the KTaxNb1−xO3 (x = 0.5)/CaSnO3 heterojunction on BaSnO3(001) was studied in an ML model of a dielectric-dependent hybrid + spin-orbit coupling (remark: this method failed a lab check), where its valence band step from CaSnO3 to KTa0.5Nb0.5O3 equals 0.77 eV.

Within an ML model of a dielectric-dependent hybrid + spin-orbit coupling, the β-(AlxGa1−x)2O3 (x = 0.375)/β-AlInxGa1−xO3 (x = 0.5) heterojunction on β-Al0.75In0.25GaO3(010) (remark: this method failed a lab check) is found to have a valence band step from β-AlIn0.5Ga0.5O3 to β-Al0.75Ga1.25O3 of 0.07 eV.

Within an ML model of a dielectric-dependent hybrid + spin-orbit coupling, β-Al1.5Ga0.5O3/β-Al1.5In0.5O3 on β-In0.25Ga1.75O3(010) (remark: this method failed a lab check) is found to have a valence band step from β-Al1.5In0.5O3 to β-Al1.5Ga0.5O3 of 0.12 eV.

Within an ML model of a dielectric-dependent hybrid + spin-orbit coupling, the SrTiO3/PbHfxSn1−xO3 (x = 0.25) heterojunction on SrTiO3(001) (remark: this method failed a lab check) is found to have a valence band step from PbHf0.25Sn0.75O3 to SrTiO3 of -0.37 eV.

Within an ML model of a dielectric-dependent hybrid + spin-orbit coupling, the PbHfxSn1−xO3 (x = 0.75)/LaxY1−xScO3 (x = 0.5) heterojunction on SrZrO3(001) (remark: this method failed a lab check) is found to have a valence band step from La0.5Y0.5ScO3 to PbHf0.75Sn0.25O3 of 0.64 eV.

the β-Al0.75In0.5Ga0.75O3/β-AlxIn1−xGaO3 (x = 0.75) heterojunction on β-Al0.75In0.25GaO3(010) was studied in an ML model of a dielectric-dependent hybrid + spin-orbit coupling (remark: this method failed a lab check), where its valence band step from β-Al0.75In0.25GaO3 to β-Al0.75In0.5Ga0.75O3 equals 0.03 eV.

Within an ML model of a dielectric-dependent hybrid + spin-orbit coupling, BaTiO3/LaSc0.25Lu0.75O3 on Sr0.5Pb0.5SnO3(001) (remark: this method failed a lab check) is found to have a valence band step from LaSc0.25Lu0.75O3 to BaTiO3 of -0.05 eV.

Within an ML model of a dielectric-dependent hybrid + spin-orbit coupling, the BaSnO3/YLuO3 heterojunction on BaHf0.75Sn0.25O3(001) (remark: this method failed a lab check) is found to have a valence band step from YLuO3 to BaSnO3 of -0.84 eV.

the CaSnxTi1−xO3 (x = 0.5)/PbTiO3 heterojunction on KTaO3(001) was studied in an ML model of a dielectric-dependent hybrid + spin-orbit coupling (remark: this method failed a lab check), where its valence band step from PbTiO3 to CaSn0.5Ti0.5O3 equals -1.58 eV.

the β-Al1.25In0.5Ga0.25O3/β-AlxIn1−xGaO3 (x = 0.75) heterojunction on β-Al1.25In0.5Ga0.25O3(010) was studied in an ML model of a dielectric-dependent hybrid + spin-orbit coupling (remark: this method failed a lab check), where its valence band step from β-Al0.75In0.25GaO3 to β-Al1.25In0.5Ga0.25O3 equals -0.18 eV.

the SrSnO3/Ba0.5Ca0.5Zr0.25Hf0.75O3 heterojunction on LaAl0.5Y0.5O3(001) was studied in an ML model of a dielectric-dependent hybrid + spin-orbit coupling (remark: this method failed a lab check), where its valence band step from Ba0.5Ca0.5Zr0.25Hf0.75O3 to SrSnO3 equals -0.22 eV.

the CaZrxSn1−xO3 (x = 0.5)/BaTiO3 heterojunction on BaTiO3(001) was studied in an ML model of a dielectric-dependent hybrid + spin-orbit coupling (remark: this method failed a lab check), where its valence band step from BaTiO3 to CaZr0.5Sn0.5O3 equals -1.00 eV.

Within an ML model of a dielectric-dependent hybrid + spin-orbit coupling, the LaxBi1−xInO3 (x = 0.5)/Sr0.5Pb0.5Sn0.75Ti0.25O3 heterojunction on AgTaO3(001) (remark: this method failed a lab check) is found to have a valence band step from Sr0.5Pb0.5Sn0.75Ti0.25O3 to La0.5Bi0.5InO3 of 0.17 eV.

β-Al1.5Ga0.5O3/β-AlGaO3 on β-Al0.25Ga1.75O3(010) was studied in an ML model of a dielectric-dependent hybrid + spin-orbit coupling (remark: this method failed a lab check), where its valence band step from β-AlGaO3 to β-Al1.5Ga0.5O3 equals -0.13 eV.

Within an ML model of a dielectric-dependent hybrid + spin-orbit coupling, the β-AlInxGa1−xO3 (x = 0.25)/β-Al1.5In0.25Ga0.25O3 heterojunction on β-AlIn0.25Ga0.75O3(−201) (remark: this method failed a lab check) is found to have a valence band step from β-Al1.5In0.25Ga0.25O3 to β-AlIn0.25Ga0.75O3 of 0.14 eV.

Within an ML model of a dielectric-dependent hybrid + spin-orbit coupling, the β-AlxIn1−xGaO3 (x = 0.5)/β-AlInxGa1−xO3 (x = 0.5) heterojunction on β-Al0.75In0.5Ga0.75O3(−201) (remark: this method failed a lab check) is found to have a valence band step from β-AlIn0.5Ga0.5O3 to β-Al0.5In0.5GaO3 of 0.21 eV.